## CaMg₃Nb₂O₉ (space group #2)
ML-r²SCAN results
shear modulus G: 65 GPa